Estimated by a model fitted to DFT

estimated hybrid DFT (HSE06) run on Si (elemental silicon), defect pair of a Cu interstitial and a substitutional Cl atom (remark: shallow levels aren't counted) finished: transition level above valence band (+1/0) = 0.64 eV
ML-predicted hybrid DFT (HSE06) run on bixbyite indium sesquioxide, defect pair of S on the O site and C on the O site (remark: shallow levels aren't counted) finished: transition level above valence band (+8/+6) = 0.38 eV
ML-hybrid DFT (HSE06) run on InP (indium(III) phosphide), defect pair of a H interstitial and Al on the In site (remark: shallow levels aren't counted) finished: transition level above valence band (+1/-1) = 1.3 eV
estimated hybrid DFT (HSE06) run on baddeleyite-type hafnium dioxide, defect pair of Ti on the Hf site and P on the Hf site (remark: shallow levels aren't counted) finished: transition level above valence band (+1/0) = 3.58 eV
estimated hybrid DFT (HSE06) run on alpha-aluminium oxide (space group #167), defect pair of Zn on the Al site and Se on the O site (remark: shallow levels aren't counted) finished: transition level above valence band (+4/+3) = 0.1 eV
ML-predicted hybrid DFT (HSE06) run on MgO (magnesia), defect pair of N on the O site and Cd on the Mg site (remark: shallow levels aren't counted) finished: transition level above valence band (+1/0) = 1.19 eV
surrogate hybrid DFT (HSE06) run on 2H-tungsten(IV) selenide (space group #194), defect pair of a Ni interstitial and a Se-site vacancy (remark: shallow levels aren't counted) finished: transition level above valence band (+1/0) = 0.36 eV
ML-hybrid DFT (HSE06) run on monoclinic ZrO2 (space group P21/c), W on Zr's site next to interstitial C (remark: shallow levels aren't counted) finished: transition level above valence band (+5/+4) = 2.27 eV
ML-predicted hybrid DFT (HSE06) run on 3C-SiC (space group F-43m), Ge on Si's site next to Na on C's site (remark: shallow levels aren't counted) finished: transition level above valence band (+3/+2) = 0.37 eV
ML-estimated hybrid DFT (HSE06) run on InGaZnO4 (indium gallium zinc oxide) (space group #10), defect pair of Sr on the In site and Na on the In site, ordered mixed crystal (remark: shallow levels aren't counted) finished: transition level above valence band (0/-1) = 0.87 eV
surrogate hybrid DFT (HSE06) run on alpha-quartz silicon dioxide, defect pair of a Li interstitial and F on the O site (remark: shallow levels aren't counted) finished: transition level above valence band (+2/0) = 3.75 eV
ML-predicted hybrid DFT (HSE06) run on ordered Hf0.5Zr0.5O2 (space group #7), defect pair of interstitial Zr and Fe on the Hf site, ordered mixed crystal (remark: shallow levels aren't counted) finished: transition level above valence band (+2/0) = 3.98 eV
ML-predicted hybrid DFT (HSE06) run on sinoite (disilicon dinitride oxide), defect pair of a vanadium interstitial and Al on the Si site (remark: shallow levels aren't counted) finished: transition level above valence band (0/-1) = 5.09 eV
estimated hybrid DFT (HSE06) run on molybdenite (molybdenum(IV) sulfide) (space group #194), defect pair of Y on the Mo site and In on the Mo site (remark: shallow levels aren't counted) finished: transition level above valence band (-1/-2) = 0.38 eV
surrogate hybrid DFT (HSE06) run on hexagonal La2O3 (space group P-3m1), Hf on La's site next to interstitial Cl (remark: shallow levels aren't counted) finished: transition level above valence band (+2/+1) = 2.4 eV
estimated hybrid DFT (HSE06) run on monoclinic gallia, defect pair of Te on the O site and S on the O site (remark: shallow levels aren't counted) finished: transition level above valence band (+4/+2) = 1.12 eV
ML-predicted hybrid DFT (HSE06) run on cubic diamond (carbon), defect pair of a Co interstitial and a substitutional Be atom (remark: shallow levels aren't counted) finished: transition level above valence band (+1/0) = 0.73 eV
estimated hybrid DFT (HSE06) run on 2H-tungsten disulphide (space group #194), defect pair of a W-site vacancy and Mn on the W site (remark: shallow levels aren't counted) finished: transition level above valence band (-1/-2) = 1 eV
estimated hybrid DFT (HSE06) run on rutile GeO2 (space group P42/mnm), B on Ge's site next to Sr on Ge's site (remark: shallow levels aren't counted) finished: transition level above valence band (0/-1) = 0.96 eV
ML-estimated hybrid DFT (HSE06) run on GaN (gallium(III) nitride), defect pair of Mo on the Ga site and In on the Ga site (remark: shallow levels aren't counted) finished: transition level above valence band (+3/+2) = 0.79 eV